Estimates from a network trained on simulations for materials that may not exist:

Compound, Space group, Functional, Bulk modulus B_0 [GPa]
Hf7N, "P6_3/mmc, #194", ML-r2SCAN meta-GGA, 126
Tl3CoH12O12, "P-1, #2", ML-r2SCAN+rVV10, 62